Compound  Symmetry  Case  Functional  Ionization potential [eV]
Gd2MgTiO6  P21/c  (010) surface, from the bulk band edges  ML-DFT-HSE06  7.57
orthorhombic TaSr$_{3}$As$_{3}$O (011)  Pnma  from the bulk band edges  ML-DFT-HSE06  4.05
orthorhombic RbSbOF$_{4}$ (100)  Cmcm  from the bulk band edges  ML-r2SCAN+rVV10  7.69
triclinic C$_{16}$H$_{10}$CdN$_{4}$O$_{4}$S$_{2}$ (001)  P$\bar{1}$  from the bulk band edges  ML-DFT-HSE06  6.44
cubic N (111)  Fd$\bar{3}$m  from the bulk band edges  ML-DFT-r2SCAN  9.09
FePoO3  P-1  (001) surface, from the bulk band edges  ML-DFT-HSE06  4.65
RaCaCrF7  P21/c  (111) surface, from the bulk band edges  ML-r2SCAN+U  7.11
monoclinic MoB$_{2}$N$_{8}$ (10$\bar{1}$)  C2/c  from the bulk band edges  ML-r2SCAN+U  5.85
cubic ZrO$_{2}$ (111)  Fm$\bar{3}$m  from the bulk band edges  ML-DFT-HSE06  7.81
K2Mg(HfO3)2·4H2O  P21/c  (100) surface, from the bulk band edges  ML-r2SCAN+rVV10  5.30
orthorhombic ScRb$_{5}$O$_{4}$ (201)  Pmmn  from the bulk band edges  ML-DFT-r2SCAN  2.34
orthorhombic MgGeP$_{2}$ (010)  Pna2$_{1}$  from the bulk band edges  ML-DFT-r2SCAN  5.50